Estimated by a model fitted to DFT

Fm-3m Co(111) on P-6c2 BaTiSi3O9(0001) / estimated r2SCAN+rVV10 (remark: this method failed a lab check: work of separation) / ideal work of separation 1.62 J m⁻²
Pm3̄m LaCd(100)/I4/m Hf₅Te₄(110) interface / estimated r2SCAN+rVV10 / ideal work of separation 1.51 J m⁻²